Estimates, from a fitted model

compound | ML-estimated lattice constant a [ångströms]
Sc0.25Y2.75Ni0.5SiS7 [P63], 9.9
cubic YbAuH3 [Pm-3m, #221], 4.04
cubic TiMnAlRh [F-43m, #216], 6.3
La0.33Nd0.67B6 [Pm-3m], 4.46
LiNbSc0.0016In0.0304O3 [R3c], 5.21
tetragonal LaCd2Ni4 [I4/mmm, #139], 6.7
tetragonal Sr3Gd2H2O5 [I4/mmm, #139], 4.18
Sr2MnFeAsO3 [P4/nmm], 3.89
tetragonal Ca4Ti3PdO12 [P4/m, #83], 6.31
hexagonal Re0.43W0.57B2 [P6_3/mmc, #194], 2.96
cubic YbS4Pd3 [Pm-3n, #223], 6.9
tetragonal YRh2B2 [I4/mmm, #139], 3.92
trigonal ordered Ba1.5Ca0.5GeSe4 [P-3m1, #164], 8.8
cubic Nd0.85Fe3.92Co0.08Sn12 [Im-3, #204], 9.0
cubic TbNi2Ge [Fm-3m, #225], 6.08
RbPrF4 [Fm-3m], 6.4
tetragonal Cu10B8Ir18Br [P4/mbm, #127], 9.4
tetragonal BaLaMoO4 [I4mm, #107], 4.34
InCo3GeS2 [R-3m], 5.52
Cs2NaCoTe6 [Fm-3m], 11.2
cubic GeP2 [Pa-3, #205], 5.89
cubic Ba2RhNbS6 [Fm-3m, #225], 9.4
rhombohedral Rb3SmCl6 [R-3, #148], 10.7
hexagonal Mn3Nb [P6_3/mmc, #194], 4.84
tetragonal Ba3VO5 [I4/mcm, #140], 7.5
cubic Hg3Fe2Ge3S12 [Ia-3d, #230], 7.9
LaGe2 [Fd-3m], 4.75
hexagonal Nb2As0.14S0.86C [P6_3/mmc, #194], 3.33
SmMn2Si1.26Ge0.74 [I4/mmm], 4.00
tetragonal BaCu2Hg2O4 [P4/nbm, #125], 7.7
Ga7AlP8 [F-43m], 5.88
hexagonal Cd0.99Ni0.01S [P6_3mc, #186], 4.10